Surrogate-model predictions for known or invented materials (not simulated directly)

CaMg2Zr4Si2O15 (P-1), interstitial O / ML-r²SCAN with HSE06 band edges (remark: further charges may be stable) / donor level (1+/0) above Ev: 1.31 eV